Rough figures, taken from calculations and perturbed at random.

For niobium replacing tin adjacent to zinc replacing tin in tetragonal rutile tin(IV) oxide (remark: the host may rearrange around Zn_Sn(+2)), the binding energy E<sub>b</sub> (positive if bound) for E<sub>F</sub> at the VBM at the approximate HSE level of theory is about 0.21 eV.
Evaluating the binding energy E<sub>b</sub> (positive if bound) for (La<sub>Hf</sub>-Li<sub>i</sub>)<sup>+</sup> from La<sub>Hf</sub><sup>0</sup> + Li<sub>i</sub><sup>+</sup> for lanthanum replacing hafnium adjacent to an interstitial lithium atom in monoclinic hafnium(IV) oxide with approximate HSE gives 0.0 eV.
In this work, the binding energy E<sub>b</sub> (positive if bound) for (Ga<sub>Al</sub>-Zr<sub>Al</sub>)<sup>2-</sup> from Ga<sub>Al</sub><sup>2-</sup> + Zr<sub>Al</sub><sup>0</sup> for gallium replacing aluminum adjacent to zirconium replacing aluminum in corundum (aluminum(III) oxide) (remark: some electrons of Ga_Al–Zr_Al(-2) may be the host's own; some electrons of Ga_Al(-2) may be the host's own) at the approximate PBE0 level is about 0.93 eV.
System: As on Si's site next to S on O's site in alpha-quartz SiO2 (P3221); functional: approximate PBE0; binding energy E<sub>b</sub> (positive if bound) for (As<sub>Si</sub>-S<sub>O</sub>)<sup>+</sup> from As<sub>Si</sub><sup>+</sup> + S<sub>O</sub><sup>0</sup>: 1.10 eV.
For boron replacing gallium adjacent to iron replacing gallium in gallium mononitride, the approximate HSE binding energy E<sub>b</sub> (positive if bound) for E<sub>F</sub> at the CBM is about 0.01 eV.
In approximate r²SCAN, the binding energy E<sub>b</sub> (positive if bound) for (Al<sub>Si</sub>-C<sub>O</sub>)<sup>3-</sup> from Al<sub>Si</sub><sup>-</sup> + C<sub>O</sub><sup>2-</sup> associated with aluminum replacing silicon adjacent to carbon replacing oxygen in α-quartz silicon(IV) oxide (P3<sub>2</sub>21) (remark: Al_Si–C_O(-3) has rearranged away from the named sites; Al_Si–C_O(-3) may not be converged) is about -1.6 eV.
Modelling carbon replacing silicon adjacent to phosphorus replacing silicon in beta-trisilicon tetranitride with approximate HSE, one finds that the binding energy E<sub>b</sub> (positive if bound) for (C<sub>Si</sub>-P<sub>Si</sub>)<sup>+</sup> from C<sub>Si</sub><sup>0</sup> + P<sub>Si</sub><sup>+</sup> is about 0.57 eV.
The binding energy E<sub>b</sub> (positive if bound) for (Sc<sub>Hf</sub>-Si<sub>Hf</sub>)<sup>0</sup> from Sc<sub>Hf</sub><sup>-</sup> + Si<sub>Hf</sub><sup>+</sup> obtained with approximate PBE0 for scandium replacing hafnium adjacent to silicon replacing hafnium in monoclinic hafnium(IV) oxide is 0.80 eV.
Going by approximate HSE, the binding energy E<sub>b</sub> (positive if bound) for (C<sub>O</sub>-Ta<sub>Hf</sub>)<sup>4+</sup> from C<sub>O</sub><sup>3+</sup> + Ta<sub>Hf</sub><sup>+</sup> for carbon replacing oxygen adjacent to tantalum replacing hafnium in monoclinic hafnium(IV) oxide should be about -0.50 eV.
With exchange and correlation described by approximate r²SCAN, the binding energy E<sub>b</sub> (positive if bound) for (Ti<sub>Ga</sub>-Zn<sub>Ga</sub>)<sup>-</sup> from Ti<sub>Ga</sub><sup>0</sup> + Zn<sub>Ga</sub><sup>-</sup> for titanium replacing gallium adjacent to zinc replacing gallium in beta-gallium sesquioxide (C2/m) is 0.58 eV.
